Machine-learning estimates for possibly hypothetical materials:

Crystal  Symmetry  System  Theory  Remark  Result
GeSe  Cmc21  -  ML-r2SCAN meta-GGA  -  r2SCAN high-frequency relative permittivity 12.6
GaFe4Au  F-43m  -  ML-r2SCAN meta-GGA  -  estimated E$_g$ 0.00 eV
FeGe on BeTe(110)  -  -  ML-r2SCAN meta-GGA  -  areal energy density of the interface 1.67 J m-2
amorphous Mo44B26Si20Ga10 oxide  -  -  ML-r2SCAN meta-GGA  a learned potential made the glass  ε(0) 7.11
(201) Pb$_7$ZnTi$_{12}$O$_{32}$ surface  Cm, #8  -  ML-r²SCAN+rVV10  -  surface energy γ 0.80 J m-2
V2Nb2C3  C2/m  neutral C vacancy, C-rich  ML-r2SCAN meta-GGA  -  E$_f$ 1.70 eV
BAs(001) covered by FeSn  -  -  ML-r²SCAN with HSE06 band edges  this method failed a lab check  Schottky barrier height for electrons 1.21 eV
PtSi$_3$ gate electrode on a-Al$_2$O$_3$, interfacial oxygen 4.5 nm⁻²  -  -  ML-r2SCAN meta-GGA  a learned potential made the glass  work of separation with slabs frozen at the interface geometry 2.57 J m-2
Ag2Sb2SeS3  C2  Eu at the Sb position  an ML model of the study of a defect (r²SCAN, against HSE06's band edges)  further charges may be stable  ΔH$_f$ of the defect at E$_F$ = E$_{VBM}$ + E$_g$/2 in its most favorable growth limit 0.83 eV
GaP(001) covered by Ti$_2$In$_5$  -  -  ML-r2SCAN meta-GGA  -  areal energy density of the interface 0.70 J m-2
β-Al$_{1.25}$In$_{0.25}$Ga$_{0.5}$O$_3$/β-(Al$_x$Ga$_{1-x}$)$_2$O$_3$ (x = 0.75) heterojunction on a ($\bar{2}$01) β-Al$_{0.75}$In$_{0.25}$GaO$_3$ substrate  -  -  an ML model of a dielectric-dependent hybrid+SOC  this method failed a lab check  conduction-band edge of β-Al$_{1.5}$Ga$_{0.5}$O$_3$ above that of β-Al$_{1.25}$In$_{0.25}$Ga$_{0.5}$O$_3$ 0.40 eV
Al–Hf–O–N glass (20.9 at.% Al, 17.8 at.% Hf, 50.3 at.% O and 11 at.% N)  -  -  ML-r²SCAN+rVV10  a learned potential made the glass  mass density 6.68 g/cm3
amorphous Si61Ni25Ta14 oxynitride with 32% N  -  -  ML-r²SCAN+rVV10  a learned potential made the glass  mass density 4.16 g/cm3
In–Al–Ge–O glass (23.9 at.% In, 11 at.% Al, 4.3 at.% Ge and 60.9 at.% O)  -  -  ML-r²SCAN+rVV10  a learned potential made the glass  formation energy E$_f$ -2.17 eV/atom
Ca$_4$P$_2$Te  I$\bar{4}$2d, #122  -  ML-r²SCAN and r²SCAN+rVV10  -  ε$_s$ 17.6
Si$_{1-x}$Ge$_x$ (x = 0.71875)/Si$_{1-x}$Ge$_x$ (x = 0.28125) heterojunction on a (110) Ge$_{0.90625}$Sn$_{0.09375}$ substrate  -  -  ML-HSE06+SOC  this method failed a lab check  valence-band edge of Si$_{0.28125}$Ge$_{0.71875}$ above that of Si$_{0.71875}$Ge$_{0.28125}$ 0.24 eV